Machine-learning estimates for possibly hypothetical materials (not first-principles results):

Calculations on non-crystalline TiO2–Nb2O5–CaO–ZrO2 (62.7 mol% TiO2, 18.3 mol% Nb2O5, 9.5 mol% CaO, 9.5 mol% ZrO2) with ML-r2SCAN+rVV10 (remark: a learned potential made the glass) yield a density of 4.26 g/cm³.
With ML-DFT-r2SCAN, we obtain for monoclinic barium copper uranium selenide (Ba2Cu4USe6) in P21/c, #14 a G-modulus of 24.6 GPa.
Calculations on non-crystalline Si0.58B0.42O1.28N0.34 with ML-r2SCAN+rVV10 (remark: a learned potential made the glass) yield an energy of formation of -2.35 eV atom⁻¹.
With ML-DFT-r2SCAN, we obtain for the (010) surface plane of orthorhombic ZrMn5Al7 intermetallic in Imm2, #44 a work function φ of 4.31 eV.
Calculations on amorphous Bi54Ta41Al5 oxide with ML-r2SCAN+rVV10 (remark: a learned potential made the glass) yield a density of 8.20 g/cm³.
Calculations on Pt(111) on Na2O(110) (antifluorite structure) with ML-r2SCAN+rVV10 with HSE06 band edges yield an n-type Schottky barrier height of 1.41 eV.
With ML-DFT-HSE06, we obtain for rhombohedral ScCr9Cd3Sb3Ge13 in R3, #146 a predicted energy band gap of 0.00 eV.
With ML-DFT-r2SCAN, we obtain for monoclinic SrCa2Ga2 intermetallic in C2/m, #12 an enthalpy of formation of -0.40 eV atom⁻¹.
Calculations on wurtzite-stannite Cu2MgSiSe4 (110) with a cubic LaS (100) overlayer with ML-r2SCAN+rVV10 with HSE06 band edges (remark: this method failed a lab check) yield an n-type Schottky barrier height of 0.23 eV.
Calculations on crystalline Ti3Mg on top of a-HfSiO4 with ML-DFT-r2SCAN (remark: a learned potential made the glass; this method failed a lab check) yield an effective work function of 3.83 eV.
Calculations on the (10-10) surface plane of trigonal magnesium indium selenide (Mg2In2Se5) in P-3m1, #164 with ML-r2SCAN+rVV10 yield an ionisation energy of 5.67 eV.
Calculations on tetragonal beryllium phosphide (Be3P2) in I-42d, #122 with ML-DFT-r2SCAN yield an optical dielectric constant of 9.2.
Calculations on the junction between In0.25Al0.4375Ga0.3125As0.5P0.5 and In0.5Al0.375Ga0.125P, strained to GaAs (001) with ML-HSE06 + spin-orbit coupling (remark: this method failed a lab check) yield an E_c(second layer) - E_c(first layer) of -0.06 eV.
Calculations on an amorphous SiO2–HfO2 dielectric stack incorporating a layer of Ac–In–O with cation fractions of 75% Ac and 25% In with ML-DFT-r2SCAN (remark: a learned potential made the glass; this method failed a lab check; the HfO2 is largely crystalline) yield a ΔV_T of -0.548 V.
Calculations on orthorhombic SrAg2In2 intermetallic in Pnma, #62 with ML-DFT-r2SCAN yield a plasma energy ħω_p of 4.00 eV.
With an ML model of a learned potential, we obtain for non-crystalline Si31Te69 (at.%) a density of 4.30 g/cm³.
With ML-r2SCAN+rVV10 with HSE06 band edges, we obtain for 1L ZrSe2 on a Pt3Sn (111) electrode (remark: this method failed a lab check) an n-type Schottky barrier height of 0.33 eV.
Calculations on monoclinic lithium magnesium manganese oxide (Li5Mg3Mn13O28) in P21/c, #14 with ML-r2SCAN+U yield an enthalpy of formation of -2.19 eV atom⁻¹.
Calculations on AuGa on top of a-Al2O3 with ML-DFT-r2SCAN (remark: a learned potential made the glass; this method failed a lab check) yield an effective work function of 4.16 eV.
Calculations on trigonal SiO2 (10-10) grown on rock-salt PbPo (111) with ML-r2SCAN+rVV10 with HSE06 band edges yield an E_v(film) - E_v(substrate) of -4.10 eV.
With ML-r2SCAN+U and HSE06, we obtain for BiNiO(AsO4) in P-1 a static dielectric constant κ of 11.9.
With an ML model of the study of adsorption in HSE06+D4 (starting from r2SCAN's structures), we obtain for the (11-20) surface plane of trigonal Fe7Rh2 intermetallic in P-3m1, #164 a H* adsorption energy ΔE_ads (hybrid DFT, HSE06+D4) of -0.86 eV.
Calculations on Pm-3n Nb3Au(100) on I-42d CuGaS2(110) with ML-r2SCAN+rVV10 with HSE06 band edges (remark: this method failed a lab check) yield an n-type Schottky barrier height of 0.95 eV.
With ML-r2SCAN+rVV10 with HSE06 band edges, we obtain for monoclinic Gd3BiO3 (100) with a bcc Mo (110) overlayer (remark: this method failed a lab check; 4f levels left out) an n-type Schottky barrier height of 0.89 eV.
With ML-DFT-HSE06, we obtain for Mg at the Ga position in orthorhombic calcium gallium sulfide (CaGa2S4) in Fddd, #70 (remark: further charges may be stable) an acceptor ionization energy (0/-) of 0.48 eV.
Calculations on non-crystalline SiO2–Al2O3–Sc2O3 (85.7 mol% SiO2, 8 mol% Al2O3, 6.3 mol% Sc2O3) with an ML model of a learned potential yield a density of 2.35 g/cm³.
Calculations on Tl on the K site in orthorhombic KTl2YSi6O15 in Imma, #74 with ML-r2SCAN with HSE06 band edges (remark: further charges may be stable) yield a (+/0) CTL above the VBM of 1.64 eV.
Calculations on non-crystalline HfO2–BaO (56 mol% HfO2, 44 mol% BaO) with ML-r2SCAN+rVV10 (remark: a learned potential made the glass) yield an elastic modulus (E) of 72 GPa.
Calculations on trigonal Sb7AsO12 in P31c, #159 with ML-r2SCANh (remark: without LO-TO splitting) yield a highest optical phonon frequency at Γ of 827 cm⁻¹.
Calculations on tetragonal Rb2MoOBr5 in I4mm, #107 with ML-r2SCAN+U yield a hole mass of 3.4 m₀.
Calculations on the amorphous SiO2/HfO2 interface with 3.6×10¹⁴ cations per cm² (50% Be, 50% Rb) added as an oxide layer with ML-DFT-r2SCAN (remark: a learned potential made the glass; this method failed a lab check; the HfO2 is largely crystalline) yield a ΔV_T of -1.184 V.
Calculations on double-layer KC3H3O3 with ML-r2SCAN+rVV10 (remark: this method failed a lab check) yield a work of separation of 0.223 J/m^2.